Output of a DFT surrogate for materials that may not exist (not calculations):

ML-r2SCAN+rVV10 with HSE06 band edges gives an In(110) contact on InSe(0001) (P-6m2) (remark: this method failed a lab check) an electron barrier height of -0.24 eV. ML-r2SCAN with HSE06 band edges predicts that the La_Sr defect in tetragonal SrZnPF in P4/nmm (remark: further charges may be stable) has a (+/0) level relative to the valence band maximum of 1.69 eV. ML-TASK gives tetragonal Ba3HfSe5 in P4/mbm a predicted band gap of 1.86 eV. ML-r2SCAN+rVV10 with HSE06 band edges gives Ba2PdF6(100) grown on LaTaO4(100) a valence band lineup (Ba2PdF6 measured from LaTaO4) of -0.15 eV. ML-r2SCAN meta-GGA gives the Co_As + As_Co antisite pair in monoclinic Co2AsP3 in P2_1 (charge: 0) an antisite pair formation energy (nearby sites) of 3.84 eV. ML-r2SCAN meta-GGA predicts that hexagonal SmCu2Ge in P6_3/mmc has an E_f of -0.45 eV per atom. ML-r2SCAN with HSE06 band edges gives a La3In contact on CdTe(110) (remark: this method failed a lab check) an electron barrier height of -0.22 eV. ML-r2SCAN meta-GGA gives a trigonal Co3H2(0001) slab in P-31c a work function φ of 4.91 eV. ML-r2SCAN meta-GGA predicts that orthorhombic CuAgGe in Pnma has a Drude plasma energy ħΩ_p of 5.82 eV. ML-r2SCAN meta-GGA predicts that glassy Fe86B11Mo3 (remark: a learned potential made the glass; the modulus is about 15% above a fully relaxed glass's) has a tensile modulus of 156 GPa. ML-r2SCAN meta-GGA predicts that rhombohedral Li2AcInSe2S2 in R3 has an average lattice thermal conductivity κL at 300 K without isotope scattering (Boltzmann transport equation, r2SCAN) of 2.60 W/m-K. ML-r2SCAN with HSE06 band edges gives a Sc5Pb3 contact on β-Ga2O3(100) (remark: this method failed a lab check) an electron barrier height of 0.00 eV.